Rough figures, taken from calculations and perturbed at random

1. 3C-SiC in F-43m, complex of P replacing a Si atom and P in place of one Si atom: approximate HSE06 binding energy in the neutral charge state 0.11 eV
2. bulk 2H-WS2, nearest-neighbor pair of a Nb_W substitution and a C_S substitution: approximate HSE06 binding energy for E_F pinned at the valence band's top -0.22 eV
3. beta-Ga2O3 in C2/m, first-neighbour pair formed by the V_Ga defect and In substituting for Ga: approximate HSE06 (remark: In_Ga–v_Ga(-3) may not be converged; In_Ga–v_Ga can rearrange into a lower defect; v_Ga can rearrange into a lower defect) equilibrium binding energy at the conduction band's bottom 0.13 eV
4. monoclinic HfO2, nearest-neighbour configuration of the N_O substitutional defect and substitutional In on the Hf site: approximate HSE06 binding energy in the neutral charge state 1.96 eV
5. A-type La2O3, Si replacing a La atom beside F at an O site: approximate HSE06 complex binding energy with E_F at mid-gap 0.57 eV
6. zinc-blende InP, N on P's site next to Zn on In's site: approximate HSE06 binding energy (positive if they attract) (between neutral defects) -0.28 eV
7. MgO in Fm-3m, Co atom at an interstitial site carrying total charge +1, rock-salt, unpaired electrons: 2: approximate HSE06 hopping barrier for long-range diffusion (in all three dimensions) 0.14 eV
8. bixbyite In2O3, nearest-neighbor pair of a vacant In site and F in place of one O atom: approximate HSE06 (remark: the host may rearrange around F_O–v_In(+2); v_In(+2) can rearrange into a lower defect; the host may rearrange around v_In(+2)) binding energy for E_F pinned at the host's own trapped hole's level 0.13 eV
9. tetragonal rutile SnO2, V_O defect next to an empty Sn lattice site: approximate HSE06 (remark: the host may rearrange around v_O–v_Sn(+1); v_O–v_Sn can rearrange into a lower defect; the host may rearrange around v_Sn(-1); v_Sn can rearrange into a lower defect) reaction energy gain for v_O(+2) + v_Sn(-1) → v_O–v_Sn(+1) 2.9 eV
10. cubic Y2O3 in Ia-3, Zr_Y substitutional defect next to Hf on the Y sublattice: approximate HSE06 +1/0 thermodynamic level (from VBM) 5.01 eV
11. cubic diamond (C), 1NN complex of Mg substituting for C with one Mg atom in place of a host C atom: approximate HSE06 (remark: Mg_C–Mg_C(+2) is lower with its parts further apart; Mg_C–Mg_C(+2) may not be converged; a lower state of Mg_C–Mg_C(+2) may be missing) location of ε(+2/-2) above the valence band edge 1.36 eV
12. bixbyite Sc2O3, F on O's site next to N on O's site: approximate HSE06 association energy for F_O(+1) + N_O(-1) → F_O–N_O(0) 0.29 eV